Estimated by a model fitted to DFT

Calculations on the orthorhombic CaTi2O4 (001)/rhombohedral CaPdF6 (01-12) interface with ML-estimated r²SCAN+rVV10 (remark: this method failed a lab check: work of separation) yield an interface separation energy of 5.12 J m⁻². With ML-estimated r²SCAN+rVV10, we obtain for Fm-3m Al(111) on Cmcm HfSi2(021) an interface separation energy of 1.93 J m⁻². Calculations on Fm-3m Ag(111) on P6/mmm CoSn(10-10) with ML-estimated r²SCAN+rVV10 yield an interface separation energy of 2.29 J m⁻². With ML-estimated r²SCAN+rVV10, we obtain for the orthorhombic CrB (010)/hexagonal Zr5Al3C (10-10) interface an interface separation energy of 4.81 J m⁻². Calculations on the cubic TmIn3 (100)/orthorhombic ScSi (111) interface with ML-estimated r²SCAN+rVV10 yield an interface separation energy of 1.88 J m⁻². Calculations on the cubic HfW2 (111)/cubic LaRh2 (111) interface with ML-estimated r²SCAN+rVV10 yield an interface separation energy of 5.05 J m⁻². With ML-estimated r²SCAN+rVV10, we obtain for the tetragonal Ag2BaGeS4 (001)/rhombohedral AgInO2 (01-12) interface an interface separation energy of 0.79 J m⁻². Calculations on Pm-3n V3Sb(100) on P4/mbm RbAlF4(001) with ML-estimated r²SCAN+rVV10 (remark: this method failed a lab check: work of separation) yield an interface separation energy of 0.27 J m⁻². With ML-estimated r²SCAN+rVV10, we obtain for the monoclinic CoGe (001)/orthorhombic SrNbO3 (101) interface an interface separation energy of 2.87 J m⁻². Calculations on the monoclinic Ni3Sn4 (20-1)/tetragonal ScVO4 (100) interface with ML-estimated r²SCAN+rVV10 (remark: this method failed a lab check: work of separation) yield an interface separation energy of 0.46 J m⁻². Calculations on the tetragonal MoO2 (101)/cubic Cu3Au (110) interface with ML-estimated r²SCAN+rVV10 yield an interface separation energy of 1.86 J m⁻². With ML-estimated r²SCAN+rVV10, we obtain for the tetragonal In (110)/orthorhombic YSi (010) interface an interface separation energy of 1.53 J m⁻². Calculations on Pm-3m FeNi3(100) on Pm-3m Ba3SnO(100) with ML-estimated r²SCAN+rVV10 yield an interface separation energy of 2.11 J m⁻². Calculations on the cubic Ba3SnO (111)/cubic ZnSe (111)B interface with ML-estimated r²SCAN+rVV10 (remark: this method failed a lab check: work of separation) yield an interface separation energy of 1.76 J m⁻². With ML-estimated r²SCAN+rVV10, we obtain for the cubic V3Ge (100)/hexagonal Re (10-10) interface an interface separation energy of 4.82 J m⁻². Calculations on the cubic LiCl (100)/orthorhombic SrZrO3 (010) interface with ML-estimated r²SCAN+rVV10 yield an interface separation energy of 0.7 J m⁻². Calculations on the monoclinic Hf2Te (001)/rhombohedral LaCuO3 (01-12) interface with ML-estimated r²SCAN+rVV10 yield an interface separation energy of 4.84 J m⁻². Calculations on the cubic ZnSe (110)/cubic SrTiO3 (100) interface with ML-estimated r²SCAN+rVV10 yield an interface separation energy of 0.56 J m⁻². Calculations on the cubic Pd (100)/cubic Ta (110) interface with ML-estimated r²SCAN+rVV10 yield an interface separation energy of 5.8 J m⁻². With ML-estimated r²SCAN+rVV10, we obtain for the orthorhombic TiB (001)/cubic HoTl (100) interface an interface separation energy of 3.48 J m⁻². With ML-estimated r²SCAN+rVV10, we obtain for Pnma NiSi(111) on Fd-3m LaNi2(110) an interface separation energy of 3.64 J m⁻². Calculations on the orthorhombic Pd2B (010)/cubic Xe (100) interface with ML-estimated r²SCAN+rVV10 (remark: this method failed a lab check: work of separation) yield an interface separation energy of 0.28 J m⁻². With ML-estimated r²SCAN+rVV10, we obtain for the hexagonal Zr5Al3C (0001)/cubic MgAg (111) interface an interface separation energy of 3 J m⁻². Calculations on the interface between Ba (110) and Ta2O5 (100) (B-type pentoxide structure) with ML-estimated r²SCAN+rVV10 (remark: this method failed a lab check: a work of adhesion's change between two substrates) yield a work of interfacial separation per unit area of 1.27 J m⁻².